ML-r2SCAN gives MnRhAl2 in I4/mmm, no. 139 a formation energy per atom of -0.68 eV/atom.